| compound | theory | valence offset (film less substrate) [eV] |
|---|---|---|
| Pnma YCuS2(100) on Immm CsS(101), fit 3 | ML-r²SCAN+rVV10 with HSE06 band edges | -0.3 |